Properties predicted by machine learning for real and hypothetical materials (not calculations).

At the ML-r²SCAN level, Gd₃ZrScZnO₉ [No. 8] shows a static dielectric constant ε0 of 22.3.

According to ML-r²SCAN+U, with HSE06's ε∞, clinopyroxene NaFeGe₂O₆ has a static dielectric constant ε0 of 10.1.

At the ML-PBE0 level, SrAuS₂ [No. 12] shows a static dielectric constant ε0 of 14.0.

At the ML-r²SCAN level, TlBSb4Te2S7 [P21/c] shows a static dielectric constant ε0 of 41.2.

At the ML-HSEsol level, Zn₃AsCl₃ [No. 6] shows a static dielectric constant ε0 of 7.3.

According to ML-r²SCAN, YSc3S6 [P21/m] has a static dielectric constant ε0 of 19.0.

At the ML-r²SCAN and r²SCAN+rVV10 level, BaSeS [No. 63] shows a static dielectric constant ε0 of 10.9.

According to ML-r²SCAN and r²SCAN+rVV10, TlIrBr₆ [No. 12] has a static dielectric constant ε0 of 8.3.

At the ML-r²SCAN level, MnMoO4 [I41/a] shows a static dielectric constant ε0 of 17.8.

At the ML-r²SCAN level, Cu₂BeSiSe₄ [No. 121] shows a static dielectric constant ε0 of 9.6.

At the ML-r²SCAN+U and HSE06 level, CuFe₂O₄ [No. 141] shows a static dielectric constant ε0 of 20.6.

At the ML-r²SCAN level, AuCuCdSiS₄ [No. 82] shows a static dielectric constant ε0 of 12.0.

At the ML-r²SCAN and HSE06 level, Sr₂EuTaO₆ [No. 14] shows a static dielectric constant ε0 of 26.3.

At the ML-r²SCAN level, LaAlN₂ [No. 129] shows a static dielectric constant ε0 of 32.7.

According to ML-r²SCAN+U and PBEsol+U, LiTlFe₄O₈ [No. 216] has a static dielectric constant ε0 of 20.8.

According to ML-r²SCAN, Y₃AgGeS₇ [No. 173] has a static dielectric constant ε0 of 15.9.

According to ML-r²SCAN and r²SCAN+rVV10, LiBaLuS₃ [No. 63] has a static dielectric constant ε0 of 13.2.

At the ML-r²SCANh level, Ca₃WS₆ [No. 14] shows a static dielectric constant ε0 of 32.8.

According to ML-r²SCAN, Bi₃GaO₆ [No. 148] has a static dielectric constant ε0 of 32.9.

According to ML-r²SCAN, Rb₂Ca₄AlGaTe₈ [No. 111] has a static dielectric constant ε0 of 10.2.

According to ML-r²SCANh, Li2CdSiTe2Se2 [Fmm2] has a static dielectric constant ε0 of 8.4.

According to ML-r²SCAN, NaCrO₃F [No. 12] has a static dielectric constant ε0 of 5.28.

At the ML-r²SCAN level, BaSr₂Mg₉C₁₂O₃₆ [No. 148] shows a static dielectric constant ε0 of 8.4.

According to ML-r²SCAN+rVV10 and PBEsol, Na₉Li₉Ce₂Te₆S₆ [No. 2] has a static dielectric constant ε0 of 12.5.